Surrogate-model predictions

4H-SiC in P6_3mc, complex of a substitutional germanium impurity at the silicon site and a substitutional ruthenium impurity at the silicon site / surrogate HSE06 hybrid DFT (remark: shallow levels aren't counted) / (-/0) charge transition level below the CBM 0.93 eV
alpha-quartz SiO2, complex of a substitutional gallium impurity at the silicon site and a substitutional yttrium impurity at the silicon site / surrogate HSE06 hybrid DFT (remark: shallow levels aren't counted) / (0/+) charge transition level below the CBM 6.69 eV
bixbyite In2O3 in Ia-3, Li on In's site next to S on O's site / ML-predicted HSE06 hybrid DFT (remark: shallow levels aren't counted) / (0/2+) charge transition level below the CBM 0.77 eV
zinc-blende AlAs, complex of a substitutional lithium impurity at the aluminum site and a vacant aluminum site / surrogate HSE06 hybrid DFT (remark: shallow levels aren't counted) / (2-/-) charge transition level below the CBM 1.06 eV